compound  space group  system  functional  remark  (0/1+) charge transition level above the VBM [eV]
EuF3  P-3c1, #165  F interstitial (F_i)  ML-hybrid DFT (HSE06)  further charges may be stable  0.6